Estimated by a model fitted to DFT

Task: estimate the ML-HSE06 result for Ca on Hf's site next to P on Hf's site in monoclinic HfO2 (space group P21/c) (remark: shallow levels aren't counted).
Answer: charge-state transition level (-1/+1) referenced to the VBM 1.23 eV